Estimates from a network trained on simulations for real and hypothetical materials (not first-principles results)

[ML-r²SCAN] Zr6Ga3Mo6PdPt2 (space group Cmcm): stiffness coefficient c12 = 129 GPa
[ML-r2SCAN+rVV10] La5Sc3Sb8 (space group R-3m): stiffness coefficient c12 = 33 GPa